Approximate values from a learned model for materials that may not exist:

compound, theory, result
InₓAl₁₋ₓAs (x = 0.6875)/InₓGa₁₋ₓAs (x = 0.25) heterojunction on a (001) GaP substrate, ML-HSE06 + SOC, predicted band gap Eg of In₀.₆₈₇₅Al₀.₃₁₂₅As 0.84 eV
AlSb/In₀.₄₃₇₅Al₀.₅₆₂₅As₀.₅Sb₀.₅ heterojunction on a (001) GaSb substrate, ML-HSE06 + SOC, predicted band gap Eg of AlSb 1.45 eV
AlₓGa₁₋ₓP (x = 0.0625)/GaP heterojunction on a (110) Al₀.₇₅Ga₀.₂₅P substrate, ML-HSE06 + SOC, predicted band gap Eg of Al₀.₀₆₂₅Ga₀.₉₃₇₅P 2.27 eV
InₓGa₁₋ₓAs (x = 0.3125)/InAs heterojunction on a (110) GaP substrate, ML-HSE06 + SOC, predicted band gap Eg of In₀.₃₁₂₅Ga₀.₆₈₇₅As 0.70 eV
In0.1875Al0.8125As/In0.125Al0.8125Ga0.0625As0.8125P0.1875 on GaAs(001), ML-HSE06 + SOC, predicted band gap Eg of In₀.₁₈₇₅Al₀.₈₁₂₅As 1.82 eV
Al0.1875Ga0.8125P0.875Sb0.125/Ge on GaP(001), ML-HSE06 + SOC, predicted band gap Eg of Al₀.₁₈₇₅Ga₀.₈₁₂₅P₀.₈₇₅Sb₀.₁₂₅ 1.61 eV
AlₓGa₁₋ₓAs (x = 0.6875)/AlₓGa₁₋ₓAs (x = 0.9375) heterojunction on a (001) GaAs substrate, ML-HSE06 + SOC, predicted band gap Eg of Al₀.₆₈₇₅Ga₀.₃₁₂₅As 1.96 eV
InₓAl₁₋ₓAs (x = 0.5625)/CdS₁₋ₓSeₓ (x = 0.5625) heterojunction on a (110) InAs substrate, ML-HSE06 + SOC, predicted band gap Eg of In₀.₅₆₂₅Al₀.₄₃₇₅As 0.81 eV